Calculated results with some random noise added

m-HfO2, N on O's site next to S on O's site
functional: approximate HSE06
remark: N_O–S_O(+7) has rearranged away from the named sites; N_O–S_O(+7) may not be converged; the host may rearrange around N_O(+3); a level of N_O–S_O may be missing
energy lowering upon pairing, N_O(+3) + S_O(+4) → N_O–S_O(+7): 1.37 eV